Approximate values from a learned model for possibly hypothetical materials:

With an ML model of a learned potential, we obtain for melt-quenched amorphous 36.1Sc2O3–49.6SiO2–14.3La2O3 (mol%) a density of 3.98 g/cc.